Rough figures, taken from calculations and perturbed at random

Within approximate DFT-r2SCAN, vacancy-assisted diffusion of substitutional carbon on oxygen sites in θ-Al2O3 (q = -2) (remark: At the highest saddle the closed shell isn't the lowest electronic state) is found to have an E_m along [0 1 0] of 4.15 eV.

Within approximate DFT-r2SCAN, Hf migration by the vacancy mechanism in TiO2 (I41/amd) (anatase, on Ti's site, paired with a vacancy of Ti, charge -4) (remark: The r2SCAN search in 216 sites also met a path whose top is at only about 2.3 eV) is found to have a migration energy in the (1 0 -1) plane of 2.51 eV.